Estimates for ideal, clean interfaces

1. Pm-3m NiAl(110) on I41/a BaWO4(001): surrogate r2SCAN+rVV10 (remark: this method failed a lab check: work of separation) interface separation energy 0.64 J m-2
2. film of Fm-3m LaSb(100) on Im-3m Cr(100): surrogate r2SCAN+rVV10 interface separation energy 1.48 J m-2
3. Zn(0001)/W2B(101): surrogate r2SCAN+rVV10 (remark: this method has passed no lab check, and failed one on pairs that react) work of interfacial separation per unit area 3.18 J m-2
4. Pm-3m SrHg(100) on R-3m NaN3(01-12): surrogate r2SCAN+rVV10 (remark: this method failed a lab check: work of separation) interface separation energy 0.58 J m-2
5. P63/mmc PtSb(10-10) on Cm ScAl3N4(010) [wurtzite (11-20)]: surrogate r2SCAN+rVV10 (remark: this method failed a lab check: work of separation) interface separation energy 1.07 J m-2
6. film of Pnma Nb2C(011) on Pm-3m YbIn(110): surrogate r2SCAN+rVV10 interface separation energy 2.37 J m-2
7. film of Pbcn FeAl3Si2(001) on Fm-3m TbTe(100): surrogate r2SCAN+rVV10 interface separation energy 1.5 J m-2
8. CoAl(110)/Ti-terminated Ti5Si3(0001): surrogate r2SCAN+rVV10 (remark: this method has passed no lab check, and failed one on pairs that react) work of interfacial separation per unit area 3.12 J m-2